Neural-network predictions for materials that may not exist (not simulated directly)

compound; theory; remark; work of separation [J/m²]
Ta₂O₅(111) (B-type pentoxide structure)/W(110) interface; ML-r2SCAN+rVV10; this method failed a lab check; 1.8
Al-terminated Ti₂AlC(0001) (211 MAX structure)/Ni(001) interface; ML-r2SCAN+rVV10; this method failed a lab check; 4.6
Cu3Au(111) on NbC(001) (rock salt structure); ML-r2SCAN+rVV10; this method failed a lab check; 2.2
Si₃N₄(10−10) (β-silicon nitride structure)/Cu₃Au(111) interface; ML-r2SCAN+rVV10; this method failed a lab check; 1.8
CaTiO₃(001) (orthorhombic perovskite structure)/Ag(001) interface; ML-r2SCAN+rVV10; this method failed a lab check; 0.8
Al₂SiO₅(101) (andalusite structure)/Zn(0001) interface; ML-r2SCAN+rVV10; this method failed a lab check; 0.5
HfO₂(001) (tetragonal zirconia structure)/Pd(111) interface; ML-r2SCAN+rVV10; this method failed a lab check; 1.2
PtCoO₂(01−12) (delafossite structure)/Ti(0001) interface; ML-r2SCAN+rVV10; this method failed a lab check; 5.1
Cu(111) on Al2SiO5(101) (andalusite structure); ML-r2SCAN+rVV10; this method failed a lab check; 0.7
MgO(001) (rock salt structure)/Rh(001) interface; ML-r2SCAN+rVV10; this method failed a lab check; 1.1
Ni(111) on Ta2O5(100) (B-type pentoxide structure); ML-r2SCAN+rVV10; this method failed a lab check; 1.2
Mg-terminated KMgF₃(001) (cubic perovskite structure)/Pd(111) interface; ML-r2SCAN+rVV10; this method failed a lab check; 0.6
WC-terminated W₂C(110) (ζ-Fe2N structure)/Ir(111) interface; ML-r2SCAN+rVV10; this method failed a lab check; 4.9
Pd₂Si(11−21) (Fe2P structure)/Rh(001) interface; ML-r2SCAN+rVV10; this method failed a lab check; 4.2
Si-terminated La₂SiO₅(010) (X1 oxyorthosilicate structure)/Ag(001) interface; ML-r2SCAN+rVV10; this method failed a lab check; 0.7
W(110) on YOF(0001) (rhombohedral oxyfluoride structure); ML-r2SCAN+rVV10; this method failed a lab check; 0.6